Values estimated by a neural network for materials that may not exist.

| formula | theory | remark | barrier height Φ_Bn [eV] |
|---|---|---|---|
| CdZnTe2(110)/Nb5Te4 interface | ML-r2SCAN with HSE06 band edges | this method failed a lab check | 0.80 |